Surrogate-model predictions

surrogate HSE06 predicts that a nearest-neighbor pair of O on the Ge site and substitutional Li on the Ge sublattice in quartz-type GeO2 (remark: shallow levels aren't counted) has a thermodynamic charge transition level (0/-1) from the valence band of 2.32 eV.
surrogate HSE06 predicts that the Nb_Hf-Zr_Hf complex in m-HfO2 has a charge-conserving binding energy for Nb_Hf(-1) + Zr_Hf(0) → Nb_Hf–Zr_Hf(-1) of 0.02 eV.
estimated HSE06 gives the C_i-F_i pair in diamond (remark: shallow levels aren't counted) a charge transition level (+1/0) below the conduction band minimum of 5.1 eV.
estimated HSE06 predicts that C on O's site next to Ti on Al's site in theta-Al2O3 has a defect-pair binding energy for C_O(-1) + Ti_Al(0) → C_O–Ti_Al(-1) of 1.28 eV.
ML-estimated r2SCAN gives As-site O with an adjacent As vacancy carrying total charge -2 in zinc-blende GaAs a migration barrier of 2.64 eV.
ML-estimated HSE06 predicts that the Pd_Si-Te_Si complex in diamond cubic Si has an energy lowering upon pairing, Pd_Si(-1) + Te_Si(+1) → Pd_Si–Te_Si(0) of 1.5 eV.
ML-HSE06 predicts that one Ni atom in an interstitial position next to B substituting for C in 3C-SiC has a reaction energy gain for B_C(0) + Ni_i(+1) → B_C–Ni_i(+1) of 1.57 eV.
ML-estimated HSE06 predicts that diffusing La interstitials carrying total charge +3 in cubic BN has a diffusion barrier of 3.07 eV.